# Learned estimates of DFT results for real and hypothetical materials

ML-r²SCAN with HSE06 band edges run on InAu₃N₄ [Cm, monoclinic], antisite In on the Au sublattice (InAu), in the growth that favours it most (remark: further charges may be stable) finished: midgap formation energy = 1.26 eV
ML-r²SCAN+rVV10 with HSE06 band edges run on Al₂CaBa₂P₄ [C2/m, monoclinic], K at the Ba position (KBa), in the growth that favours it most (remark: further charges may be stable) finished: midgap formation energy = 0.27 eV